Cu2GeSe4Zn (I-42m), lithium-for-zinc substitution (LiZn) by ML-HSE06 hybrid DFT (remark: further charges may be stable) -> transition level above valence band (0/-1) 0.05 eV
ML MoS2 covered by a-LaN by ML-r2SCAN with hybrid band edges (remark: a learned potential made the glass; this method failed a lab check) -> electron barrier 1.62 eV
CuGe2LiPS2Sb (P1), magnesium-for-copper substitution (MgCu) by ML-HSE06 hybrid DFT (remark: further charges may be stable) -> transition level above valence band (+1/0) 1.10 eV
Pd(001)/zinc blende-structured SiC(110) interface by ML-r2SCAN+rVV10 with HSE06 band edges -> electron barrier 0.94 eV
SSi (100) surface (C2/m) by ML-r2SCAN+rVV10 -> ionization energy 5.11 eV
Sr5CuBi3 (P63/mcm), Sr migration by the vacancy mechanism, path: the easiest by ML-r2SCAN+rVV10 on a learned potential's paths -> migration barrier 0.69 eV
U2Ag3Au3S8 (P2/c) by ML-r2SCAN meta-GGA -> mean electron mass 6.2 m_e
amorphous SiO2/HfO2 gate stack with 75% In–25% Sm oxide dipole layer by ML-r2SCAN meta-GGA (remark: a learned potential made the glass; this method failed a lab check; the HfO2 is largely crystalline) -> threshold shift -0.240 V
BeIn2O4 (Fd-3m) by ML-DD-r2SCANH with spin-orbit coupling -> predicted band gap 4.62 eV
HgLiO6TaTi (Pc) by ML-HSE06 hybrid DFT (remark: without LO-TO splitting) -> top optical phonon 891 cm-1
Mg2O4Si (I4/mmm), aluminum-for-magnesium substitution (AlMg), in the growth that favours it most by ML-r2SCAN with HSE06 band edges (remark: further charges may be stable) -> formation energy with Fermi level in mid gap 0.90 eV
a-Si0.5Ti0.48Lu0.02O1.04N0.64 by ML-r2SCAN+rVV10 (remark: a learned potential made the glass) -> Young's modulus 134 GPa
Al9Ni3Zr2 (111) surface (C2/c) by ML-r2SCAN meta-GGA -> surface energy 1.85 J/m2
Fm-3m Pd(111) on F-43m GaN(110) by ML-r2SCAN+rVV10 with HSE06 band edges (remark: this method failed a lab check) -> electron barrier 1.32 eV
junction between ZnxCd1−xSe (x = 0.875) and Si1−xGex (x = 0.8125), (001) orientation, at the in-plane lattice constant of Zn0.875Cd0.125Se by ML-HSE06 with spin–orbit coupling (remark: this method failed a lab check) -> electron barrier from the first layer into the second 0.02 eV
Al25Ti3 (P2/m) by ML-r2SCAN meta-GGA -> predicted band gap 0.00 eV
junction between AlAs and HgxMg1−xS (x = 0.3125), (110) orientation, at the in-plane lattice constant of ZnSe by ML-HSE06 with spin–orbit coupling (remark: this method failed a lab check) -> electron barrier from the first layer into the second -0.61 eV
BiRh6Sn5 (011) surface (P21/m) by ML-r2SCAN meta-GGA -> work function 4.42 eV
Lu/a-Al2O3, with 7 O/nm² at the interface by ML-r2SCAN meta-GGA (remark: a learned potential made the glass) -> unrelaxed work of separation 3.65 J/m²
crystalline W3TaN4 on amorphous Al2O3 by ML-r2SCAN meta-GGA (remark: a learned potential made the glass) -> unrelaxed work of separation 1.14 J/m²
Ge (I4/mmm), isolated W solute atom by ML-r2SCAN meta-GGA -> heat of solution from its element 2.35 eV
AuIrMg2 (001) surface (P4/mmm) by ML-RPBE -> adsorption energy of H by RPBE -0.21 eV
a-SiO2-MgO-TiO2 (38 mol% MgO and 14 mol% TiO2, balance SiO2) by ML-r2SCAN meta-GGA (remark: a learned potential made the glass) -> predicted gap with tail states 3.19 eV
Ca4GeI4 (C2/m) by ML-r2SCAN+rVV10 -> shear modulus 14.2 GPa